{"compound": "Os₂N", "space_group": "Fm-3m", "method": "ML-DFT-r2SCAN", "volume-normalized absorption cross section of a small nanosphere in water (400–700 nm) [μm²/μm³]": 13}